ML-DFT-r2SCAN predicts that Li8N2Te [I41md] has a strongest infrared line wavenumber of 467 cm-1.
ML-r2SCAN+rVV10 predicts that La3CuN [Ima2, no. 46] has a reflectivity (450 nm) of 43 %.